Neither calculated nor measured, every value below is a machine-learned model's estimate of what the named method would find. Some random noise has been added.

Result for the Zn(i)–Cd(Zn) pair in zincblende ZnS (F-43m), surrogate DFT-HSE06 level, pairing energy for neutral pair from neutral constituents (positive means attraction): 0.62 eV.
Estimated binding energy E$_{b}$ (neutral defects, isolated defects minus complex) for vanadium in an interstitial position neighboring a chlorine substitutional on oxygen in anatase titanium dioxide (I4$_{1}$/amd, no. 141) (surrogate DFT-HSE06): -0.6 eV.
For H on N's site next to Ta on Ga's site in wurtzite GaN (P63mc), we find the surrogate DFT-HSE06 pair binding energy (neutral defects, positive means attraction) to be about 1.3 eV.
The short answer is that the surrogate DFT-HSE06 Eb (neutral pair from neutral constituents, energy cost of separating the pair) for a nickel–scandium defect pair (Ni_i–Sc_i) in hafnon (HfO4Si) is about 0.46 eV.
We report the surrogate DFT-HSE06 E_bind (neutral pair from neutral constituents, positive means attraction) for the indium-vacancy pair (In_Ge–V_Ge) in α-quartz germanium oxide (#152) as about 3.97 eV.
Density functional theory with surrogate DFT-HSE06 puts the Eb (neutral defects, energy cost of separating the pair) for a complex of a Cr interstitial defect and a Nb interstitial defect in monoclinic hafnia (P21/c, No. 14) at 0.7 eV.
We consider the ($\mathrm{S_{O}}$–$\mathrm{Ag_{i}}$) defect complex in monoclinic HfO$_{2}$ (No. 14), for which the surrogate DFT-HSE06 pair binding energy (energy released on pairing) for neutral pair from neutral constituents is 0.9 eV.
The short answer is that the surrogate DFT-HSE06 association energy (energy released on pairing, with all species neutral) for the nearest-neighbour pair of an added Zr atom on top of the layer and P at a site normally held by Mo in ML MoSe2 is about 3.7 eV.
In surrogate DFT-HSE06, the E_bind (neutral pair from neutral constituents, positive means attraction) associated with a nearest-neighbor Bi(O)–Cu(Hf) pair in monoclinic ordered Hf0.5Zr0.5O2 (Pc, ordered alloy) is 5.94 eV.
Going by surrogate DFT-HSE06, the binding energy (positive if they attract) (between neutral defects) for Cl on O's site next to Te on O's site in rutile TiO2 (P42/mnm) should be about -0.63 eV.
With surrogate DFT-HSE06, the E_bind (neutral pair from neutral constituents, > 0 is attractive) for a defect pair of the fluorine interstitial and the nickel interstitial in bixbyite In2O3 is 2.92 eV.
With the surrogate DFT-HSE06 functional, the pair binding energy (energy of the isolated neutral defects minus that of the neutral pair) for the 1NN complex of the Se_S substitutional defect with substitutional Ba on the W site in ML WS2 works out to 0.4 eV.
The short answer is that the surrogate DFT-HSE06 binding energy (positive if they attract) (between neutral defects) for Sr substituting for Al neighboring a native Al interstitial in θ-aluminum(III) oxide is 6.4 eV.
